Machine-learning estimates, not calculations

[ML-predicted HSE] diamond cubic elemental silicon [Fd-3m, no. 227], Co interstitial defect paired with substitutional Te (Co_i–Te_Si): pair binding energy for Te_Si^{×} + Co_i^{×} → (Te_Si–Co_i)^{×} (positive = bound) = 0.45 eV
[ML-r²SCAN] tin(IV) oxide [P42/mnm, no. 136], Ba hopping between interstitial positions, rutile, q=+2: migration barrier = 1.62 eV
[ML-estimated HSE] monoclinic gallium sesquioxide, O-site As paired with Ga-site Al (AsO–AlGa) (remark: shallow levels aren't counted): charge-state transition level (5+/3+) referenced to the VBM = 1.07 eV
[surrogate HSE] C [Fd-3m], interstitial H next to interstitial K (remark: shallow levels aren't counted): charge-state transition level (2+/+) under the CBM = 4.77 eV
[ML-predicted HSE] Al2O3 [R-3c], Co migration by the interstitial mechanism, corundum, charge +2: migration barrier = 3.15 eV
[ML-estimated HSE] zinc telluride [F-43m, no. 216], Zn-site Y paired with Te-site P (YZn–PTe): pair binding energy for P_Te′ + Y_Zn^{•} → (P_Te–Y_Zn)^{×} (positive = bound) = 0.65 eV
[ML-HSE] α-quartz silicon(IV) oxide, N interstitial defect paired with a N interstitial defect (N_i–N_i) (remark: shallow levels aren't counted): charge-state transition level (+/0) referenced to the VBM = 2.45 eV
[ML-estimated HSE] bixbyite diindium trioxide, missing In atom paired with In-site Hf (VIn–HfIn): pair binding energy for Hf_In^{•} + V_In^{•} → (Hf_In–V_In)^{••} (positive = bound) = 0.15 eV
[surrogate HSE] polar orthorhombic hafnium(IV) oxide [Pca21, no. 29], O-site N paired with Hf-site Lu (NO–LuHf) (remark: shallow levels aren't counted): charge-state transition level (2+/+) referenced to the VBM = 1.79 eV
[estimated HSE] 4H-carborundum [P63mc, no. 186], Si-site Mg paired with C-site F (MgSi–FC): pair binding energy for F_C^{•••} + Mg_Si′′ → (F_C–Mg_Si)^{•} (positive = bound) = 4.32 eV
[ML-HSE] wurtzite aluminium nitride [P63mc, no. 186], Al-site Mg paired with N-site As (MgAl–AsN): pair binding energy for As_N^{×} + Mg_Al′ → (As_N–Mg_Al)′ (positive = bound) = -0.12 eV
[ML-estimated HSE] cubic BAs [F-43m], Te on As's site next to interstitial B: pair binding energy for Te_As^{•} + B_i^{•} → (Te_As–B_i)^{••} (positive = bound) = -0.56 eV
[estimated HSE] wurtzite GaN [P63mc], In on Ga's site next to La on Ga's site: pair binding energy for In_Ga^{×} + La_Ga^{•} → (In_Ga–La_Ga)^{•} (positive = bound) = -0.01 eV
[estimated HSE] monoclinic zirconium(IV) oxide, O interstitial paired with a F interstitial defect (O_i–F_i): pair binding energy for neutral pair from neutral constituents (positive = bound) = 0.46 eV
[estimated HSE] hafnon (hafnium(IV) silicate), Mn interstitial defect paired with Hf-site P (Mn_i–P_Hf) (remark: shallow levels aren't counted): charge-state transition level (3-/4-) under the CBM = 0.46 eV
[estimated HSE] rutile germanium(IV) oxide [P42/mnm, no. 136], Ge-site Sb paired with O-site Cl (SbGe–ClO): pair binding energy for Cl_O^{•} + Sb_Ge^{•} + 2 e⁻ → (Cl_O–Sb_Ge)^{×} (positive = bound) = -0.54 eV
[surrogate HSE] HfZrO4 [Pc], Sr on Hf's site next to interstitial C, an ordered alloy: pair binding energy for Sr_Hf′ + C_i^{••••} → (Sr_Hf–C_i)^{•••} (positive = bound) = 1.21 eV
[ML-r²SCAN] La2O3 [P-3m1], Zr migration by the interstitial mechanism, hexagonal, charge 0: migration barrier = 1.13 eV
[ML-estimated HSE] h-boron nitride [P63/mmc, no. 194], missing N atom paired with B-site Ga (VN–GaB) (remark: shallow levels aren't counted): charge-state transition level (+/0) referenced to the VBM = 2.67 eV
[surrogate HSE] wurtzite zinc monoxide [P63mc, no. 186], Zn-site Ta paired with Zn-site Re (TaZn–ReZn): pair binding energy for Re_Zn^{••} + Ta_Zn^{••} → (Re_Zn–Ta_Zn)^{••••} (positive = bound) = -1.31 eV
[ML-HSE] rhombohedral perovskite lanthanum aluminium oxide, Ni interstitial defect paired with La-site Zn (Ni_i–Zn_La): pair binding energy for Fermi level in the middle of the gap (positive = bound) = 1.36 eV
[surrogate HSE] zinc-blende gallium monoarsenide [F-43m, no. 216], Cr interstitial defect paired with Ga-site Cu (Cr_i–Cu_Ga): pair binding energy for Cu_Ga′ + Cr_i^{•} → (Cu_Ga–Cr_i)^{×} (positive = bound) = 1.31 eV
[ML-predicted r²SCAN] yttrium sesquioxide [Ia-3, no. 206], Cu hopping between interstitial positions, bixbyite, q=+2: migration barrier = 0.87 eV
[ML-estimated r²SCAN] zinc monoselenide [F-43m, no. 216], W–vacancy pair moving on the Zn sublattice, zinc-blende, q=-3: migration barrier = 1.68 eV